A fitted model's guesses for possibly hypothetical materials

Q: What does ML-r2SCAN+rVV10 with HSE06 band edges give for a cubic SrZrO₃ (110)/In₆S₇ (001) junction?
A: The valence offset (film less substrate) is -2.43 eV.

Q: What does ML-r2SCAN+rVV10 with HSE06 band edges give for F-43m GaP(110) on P63/m LaBr3(10-11)?
A: The valence offset (film less substrate) is 1.91 eV.